Estimates from a network trained on simulations

We ran ML-r2SCAN on a dilute solid solution of barium in beta-wolfram and found that its enthalpy of dissolution of the solute from its elemental form is 7.35 eV. When HfNi3Pt2W(110) surface (Cmcm) is calculated with ML-RPBE, the O adsorption energy (RPBE) is -0.75 eV. We ran ML-r2SCAN on a-Ti0.61C0.39 (remark: a learned potential made the glass) and found that its mass density is 4.61 g cm⁻³. When Ba6PrTmAl4S15 (Cm) is calculated with ML-r2SCAN, the modulus of rigidity (G) is 24.4 GPa.